* β-Al1.5In0.25Ga0.25O3/β-Al1.25In0.25Ga0.5O3 heterojunction, pseudomorphic on β-Ga2O3(001): an ML model of a dielectric-dependent hybrid+SOC (remark: this method failed a lab check) electron barrier from the first layer into the second -0.2 eV
* LaAlO3/PbSnO3 heterojunction, pseudomorphic on LaScO3(001): an ML model of a dielectric-dependent hybrid+SOC (remark: this method failed a lab check) electron barrier from the first layer into the second -1.5 eV
* β-Al1.25In0.25Ga0.5O3/β-In0.25Al0.75GaO3 heterojunction, pseudomorphic on β-Ga2O3(010): an ML model of a dielectric-dependent hybrid+SOC (remark: this method failed a lab check) electron barrier from the first layer into the second -0.2 eV
* β-Ga1.25Al0.75O3/β-Ga0.75Al1.25O3 heterojunction, pseudomorphic on β-Al0.75In0.25GaO3(001): an ML model of a dielectric-dependent hybrid+SOC (remark: this method failed a lab check) electron barrier from the first layer into the second 0.5 eV
* CaHfO3/SrHf0.25Sn0.75O3 on NdScO3(001): an ML model of a dielectric-dependent hybrid+SOC (remark: this method failed a lab check) electron barrier from the first layer into the second -1.5 eV
* β-In0.25Al0.75GaO3/β-AlLuO3 heterojunction, pseudomorphic on β-Al0.75Ga1.25O3(−201): an ML model of a dielectric-dependent hybrid+SOC (remark: this method failed a lab check) electron barrier from the first layer into the second 1.5 eV
* KTaO3/Sr0.5Ca0.5Sn0.75Ge0.25O3 heterojunction, pseudomorphic on SrTiO3(001): an ML model of a dielectric-dependent hybrid+SOC (remark: this method failed a lab check) electron barrier from the first layer into the second 0.5 eV
* AgNbO3/PbTiO3 on LaInO3(001): an ML model of a dielectric-dependent hybrid+SOC (remark: this method failed a lab check) electron barrier from the first layer into the second 0.4 eV
* β-In0.25Al0.75GaO3/β-Ga1.25Al0.75O3 heterojunction, pseudomorphic on β-Al0.75In0.5Ga0.75O3(010): an ML model of a dielectric-dependent hybrid+SOC (remark: this method failed a lab check) electron barrier from the first layer into the second 0.2 eV
* Ca0.5Pb0.5Zr0.5Sn0.5O3/Na0.5K0.5TaO3 heterojunction, pseudomorphic on GdScO3(001): an ML model of a dielectric-dependent hybrid+SOC (remark: this method failed a lab check) electron barrier from the first layer into the second -1.6 eV
* SrSnO3/LaLu0.75Sc0.25O3 heterojunction, pseudomorphic on BaSnO3(001): an ML model of a dielectric-dependent hybrid+SOC (remark: this method failed a lab check) electron barrier from the first layer into the second 3.3 eV
* β-Al0.5In0.25Ga1.25O3/β-Ga0.75Al1.25O3 heterojunction, pseudomorphic on β-Al0.25In0.25Ga1.5O3(010): an ML model of a dielectric-dependent hybrid+SOC (remark: this method failed a lab check) electron barrier from the first layer into the second 1.0 eV
* LaInO3/LaYO3 heterojunction, pseudomorphic on KTaO3(001): an ML model of a dielectric-dependent hybrid+SOC (remark: this method failed a lab check) electron barrier from the first layer into the second 1.8 eV
* β-Ga1.25Al0.75O3/β-Ga0.75Al1.25O3 heterojunction, pseudomorphic on β-Al1.5In0.5O3(−201): an ML model of a dielectric-dependent hybrid+SOC (remark: this method failed a lab check) electron barrier from the first layer into the second 0.5 eV
* La0.5Y0.5Al0.25Sc0.75O3/SrSn0.25Zr0.75O3 heterojunction, pseudomorphic on BiInO3(001): an ML model of a dielectric-dependent hybrid+SOC (remark: this method failed a lab check) electron barrier from the first layer into the second -0.5 eV
* SrHfO3/LaScO3 heterojunction, pseudomorphic on La0.5Bi0.5ScO3(001): an ML model of a dielectric-dependent hybrid+SOC (remark: this method failed a lab check) electron barrier from the first layer into the second 0.3 eV
* β-Al1.25In0.5Ga0.25O3/β-Al0.5In0.25Ga1.25O3 heterojunction, pseudomorphic on β-Ga2O3(001): an ML model of a dielectric-dependent hybrid+SOC (remark: this method failed a lab check) electron barrier from the first layer into the second -0.2 eV
* β-In0.25Al0.75GaO3/β-AlGaO3 heterojunction, pseudomorphic on β-Al0.5In0.25Ga1.25O3(010): an ML model of a dielectric-dependent hybrid+SOC (remark: this method failed a lab check) electron barrier from the first layer into the second 0.5 eV
* β-Ga2O3/β-Al0.25In0.5Ga1.25O3 heterojunction, pseudomorphic on β-Al0.25In0.5Ga1.25O3(−201): an ML model of a dielectric-dependent hybrid+SOC (remark: this method failed a lab check) electron barrier from the first layer into the second 0.2 eV
* PbZrO3/SrSn0.25Hf0.75O3 heterojunction, pseudomorphic on SrHf0.75Sn0.25O3(001): an ML model of a dielectric-dependent hybrid+SOC (remark: this method failed a lab check) electron barrier from the first layer into the second 1.9 eV
* Bi0.5La0.5ScO3/SrHfO3 heterojunction, pseudomorphic on K0.5Ag0.5NbO3(001): an ML model of a dielectric-dependent hybrid+SOC (remark: this method failed a lab check) electron barrier from the first layer into the second 1.3 eV
* NaSbO3/Sr0.5Ca0.5Zr0.5Hf0.5O3 heterojunction, pseudomorphic on LaAl0.5In0.5O3(001): an ML model of a dielectric-dependent hybrid+SOC (remark: this method failed a lab check) electron barrier from the first layer into the second 3.5 eV
* β-In0.25Al0.75GaO3/β-Ga0.75Al1.25O3 heterojunction, pseudomorphic on β-In0.25Ga1.75O3(010): an ML model of a dielectric-dependent hybrid+SOC (remark: this method failed a lab check) electron barrier from the first layer into the second 0.7 eV
* PbTi0.5Zr0.5O3/LaSc0.75Al0.25O3 heterojunction, pseudomorphic on PbSnO3(001): an ML model of a dielectric-dependent hybrid+SOC (remark: this method failed a lab check) electron barrier from the first layer into the second 2.1 eV
* Ba0.5Pb0.5Hf0.25Sn0.75O3/Ba0.5Sr0.5Zr0.75Sn0.25O3 heterojunction, pseudomorphic on Sr0.5Pb0.5Sn0.75Ti0.25O3(001): an ML model of a dielectric-dependent hybrid+SOC (remark: this method failed a lab check) electron barrier from the first layer into the second 1.2 eV
* KTaO3/Na0.5K0.5TaO3 heterojunction, pseudomorphic on PrScO3(001): an ML model of a dielectric-dependent hybrid+SOC (remark: this method failed a lab check) electron barrier from the first layer into the second 0.1 eV
* β-In0.25Al0.75GaO3/β-AlGaO3 heterojunction, pseudomorphic on β-Al0.25Ga1.75O3(001): an ML model of a dielectric-dependent hybrid+SOC (remark: this method failed a lab check) electron barrier from the first layer into the second 0.5 eV
* β-Ga2O3/β-InGaO3 on β-Al0.75In0.25GaO3(001): an ML model of a dielectric-dependent hybrid+SOC (remark: this method failed a lab check) electron barrier from the first layer into the second -0.6 eV
* LaGaO3/BaTiO3 heterojunction, pseudomorphic on CaSnO3(001): an ML model of a dielectric-dependent hybrid+SOC (remark: this method failed a lab check) electron barrier from the first layer into the second -2.2 eV
* La0.5Y0.5Al0.5Sc0.5O3/PbSnO3 heterojunction, pseudomorphic on SrTiO3(001): an ML model of a dielectric-dependent hybrid+SOC (remark: this method failed a lab check) electron barrier from the first layer into the second -2.8 eV
* β-Al0.5Ga1.5O3/β-Al0.5In0.5GaO3 on β-Al0.5Ga1.5O3(001): an ML model of a dielectric-dependent hybrid+SOC (remark: this method failed a lab check) electron barrier from the first layer into the second -0.5 eV
* PbTi0.5Sn0.5O3/PbTi0.25Hf0.75O3 heterojunction, pseudomorphic on KNbO3(001): an ML model of a dielectric-dependent hybrid+SOC (remark: this method failed a lab check) electron barrier from the first layer into the second 0.1 eV